ML estimates (not simulated directly):

ML-r2SCAN meta-GGA run on CuTe (space group P-3m1) finished: reflectance (450 nm) = 20.8 %
ML-r2SCAN meta-GGA run on Li2SrSiO4 (space group #62) finished: estimated least direct gap slope with log volume = -6.05 eV